Estimated by a model fitted to DFT

According to ML-r2SCAN+rVV10, Pm-3n V3Ge(111) on R-3m RbTmO2(0001) (remark: this method failed a lab check: work of separation) has a work of separation W<sub>sep</sub> of 0.47 J/m².
According to ML-r2SCAN+rVV10, tetragonal Hf<sub>2</sub>Si (001) on tetragonal NbAs (101) has a work of separation W<sub>sep</sub> of 3.79 J/m².